Compound & Theory & Barrier height for holes going from RbLuO$_2$ to PbTiO$_3$ [eV] \\
\hline
RbLuO$_2$(10$\bar{1}$4) (R$\bar{3}$m)/PbTiO$_3$(100) (P4mm) interface & ML-r2SCAN+rVV10 with HSE06 band edges & -0.75 \\